{"compound": "Al2NiPt5", "space_group": "No. 8", "method": "ML-DFT-r2SCAN", "ratio of absorption cross-section to particle volume for a small sphere suspended in water at wavelengths of 700 to 1350 nm [μm²/μm³]": 3.82}
{"compound": "Mg2CuAu", "space_group": "No. 38", "method": "ML-DFT-r2SCAN", "ratio of absorption cross-section to particle volume for a small sphere suspended in water at wavelengths of 700 to 1350 nm [μm²/μm³]": 2.68}
{"compound": "LiZrPt2", "space_group": "Fm-3m", "method": "ML-DFT-r2SCAN", "ratio of absorption cross-section to particle volume for a small sphere suspended in water at wavelengths of 700 to 1350 nm [μm²/μm³]": 4.75}
{"compound": "SrNi2As4", "space_group": "I4/mmm", "method": "ML-DFT-r2SCAN", "ratio of absorption cross-section to particle volume for a small sphere suspended in water at wavelengths of 700 to 1350 nm [μm²/μm³]": 6.52}
{"compound": "La2Pd6GaB", "space_group": "No. 166", "method": "ML-DFT-r2SCAN", "ratio of absorption cross-section to particle volume for a small sphere suspended in water at wavelengths of 700 to 1350 nm [μm²/μm³]": 6.62}
{"compound": "Sr2Cu4Ga3Bi", "space_group": "No. 115", "method": "ML-DFT-r2SCAN", "ratio of absorption cross-section to particle volume for a small sphere suspended in water at wavelengths of 700 to 1350 nm [μm²/μm³]": 4.42}
{"compound": "Nb5Rh6Fe", "space_group": "No. 71", "method": "ML-DFT-r2SCAN", "ratio of absorption cross-section to particle volume for a small sphere suspended in water at wavelengths of 700 to 1350 nm [μm²/μm³]": 3.11}
{"compound": "Zr2Ir3", "space_group": "No. 43", "method": "ML-DFT-r2SCAN", "ratio of absorption cross-section to particle volume for a small sphere suspended in water at wavelengths of 700 to 1350 nm [μm²/μm³]": 3.48}
{"compound": "ScAlSi2", "space_group": "No. 123", "method": "ML-DFT-r2SCAN", "ratio of absorption cross-section to particle volume for a small sphere suspended in water at wavelengths of 700 to 1350 nm [μm²/μm³]": 3.31}
{"compound": "MgCu4", "space_group": "No. 87", "method": "ML-DFT-r2SCAN", "ratio of absorption cross-section to particle volume for a small sphere suspended in water at wavelengths of 700 to 1350 nm [μm²/μm³]": 0.843}
{"compound": "Y5Pd4V", "space_group": "Pc", "method": "ML-DFT-r2SCAN", "ratio of absorption cross-section to particle volume for a small sphere suspended in water at wavelengths of 700 to 1350 nm [μm²/μm³]": 5.94}
{"compound": "Y6GaTe5", "space_group": "No. 12", "method": "ML-DFT-r2SCAN", "ratio of absorption cross-section to particle volume for a small sphere suspended in water at wavelengths of 700 to 1350 nm [μm²/μm³]": 14.7}
{"compound": "Sr5Ni6", "space_group": "Cmmm", "method": "ML-DFT-r2SCAN", "ratio of absorption cross-section to particle volume for a small sphere suspended in water at wavelengths of 700 to 1350 nm [μm²/μm³]": 7.10}
{"compound": "Sc2TcPt", "space_group": "No. 123", "method": "ML-DFT-r2SCAN", "ratio of absorption cross-section to particle volume for a small sphere suspended in water at wavelengths of 700 to 1350 nm [μm²/μm³]": 5.84}
{"compound": "Nb3PN2", "space_group": "No. 194", "method": "ML-DFT-r2SCAN", "ratio of absorption cross-section to particle volume for a small sphere suspended in water at wavelengths of 700 to 1350 nm [μm²/μm³]": 2.78}
{"compound": "GaHfPt4Ag2", "space_group": "No. 123", "method": "ML-DFT-r2SCAN", "ratio of absorption cross-section to particle volume for a small sphere suspended in water at wavelengths of 700 to 1350 nm [μm²/μm³]": 5.22}
{"compound": "LaPa3Al3", "space_group": "No. 139", "method": "ML-DFT-r2SCAN", "ratio of absorption cross-section to particle volume for a small sphere suspended in water at wavelengths of 700 to 1350 nm [μm²/μm³]": 4.04}
{"compound": "Pd5CuSn3", "space_group": "No. 193", "method": "ML-DFT-r2SCAN", "ratio of absorption cross-section to particle volume for a small sphere suspended in water at wavelengths of 700 to 1350 nm [μm²/μm³]": 5.92}
{"compound": "TaZn2GeRu", "space_group": "Ibam", "method": "ML-DFT-r2SCAN", "ratio of absorption cross-section to particle volume for a small sphere suspended in water at wavelengths of 700 to 1350 nm [μm²/μm³]": 4.53}
{"compound": "HoCo2Ge2", "space_group": "I4/mmm", "method": "ML-DFT-r2SCAN", "ratio of absorption cross-section to particle volume for a small sphere suspended in water at wavelengths of 700 to 1350 nm [μm²/μm³]": 7.28}
{"compound": "HfPdIr", "space_group": "No. 146", "method": "ML-DFT-r2SCAN", "ratio of absorption cross-section to particle volume for a small sphere suspended in water at wavelengths of 700 to 1350 nm [μm²/μm³]": 4.28}
{"compound": "BaSr2Ca4Y2Ag2Ge", "space_group": "P4mm", "method": "ML-DFT-r2SCAN", "ratio of absorption cross-section to particle volume for a small sphere suspended in water at wavelengths of 700 to 1350 nm [μm²/μm³]": 7.35}
{"compound": "V2WIr3", "space_group": "No. 123", "method": "ML-DFT-r2SCAN", "ratio of absorption cross-section to particle volume for a small sphere suspended in water at wavelengths of 700 to 1350 nm [μm²/μm³]": 4.89}
{"compound": "Sc4Rh2AuIn", "space_group": "R-3m", "method": "ML-DFT-r2SCAN", "ratio of absorption cross-section to particle volume for a small sphere suspended in water at wavelengths of 700 to 1350 nm [μm²/μm³]": 9.7}
{"compound": "Ca8Mg2Fe", "space_group": "No. 12", "method": "ML-DFT-r2SCAN", "ratio of absorption cross-section to particle volume for a small sphere suspended in water at wavelengths of 700 to 1350 nm [μm²/μm³]": 6.21}
{"compound": "W3PdSi3", "space_group": "Cmcm", "method": "ML-DFT-r2SCAN", "ratio of absorption cross-section to particle volume for a small sphere suspended in water at wavelengths of 700 to 1350 nm [μm²/μm³]": 4.40}
{"compound": "Sr18InAg15Au2", "space_group": "Cmmm", "method": "ML-DFT-r2SCAN", "ratio of absorption cross-section to particle volume for a small sphere suspended in water at wavelengths of 700 to 1350 nm [μm²/μm³]": 11.6}
{"compound": "Pt2Te", "space_group": "No. 164", "method": "ML-DFT-r2SCAN", "ratio of absorption cross-section to particle volume for a small sphere suspended in water at wavelengths of 700 to 1350 nm [μm²/μm³]": 4.02}
{"compound": "Sr3Nb3Zn2", "space_group": "No. 63", "method": "ML-DFT-r2SCAN", "ratio of absorption cross-section to particle volume for a small sphere suspended in water at wavelengths of 700 to 1350 nm [μm²/μm³]": 5.40}
{"compound": "Sr2TcCu6Zn", "space_group": "No. 12", "method": "ML-DFT-r2SCAN", "ratio of absorption cross-section to particle volume for a small sphere suspended in water at wavelengths of 700 to 1350 nm [μm²/μm³]": 5.06}
{"compound": "Sr3Sc2Zn4", "space_group": "No. 12", "method": "ML-DFT-r2SCAN", "ratio of absorption cross-section to particle volume for a small sphere suspended in water at wavelengths of 700 to 1350 nm [μm²/μm³]": 6.33}
{"compound": "TiPt6Sb", "space_group": "Cmmm", "method": "ML-DFT-r2SCAN", "ratio of absorption cross-section to particle volume for a small sphere suspended in water at wavelengths of 700 to 1350 nm [μm²/μm³]": 3.02}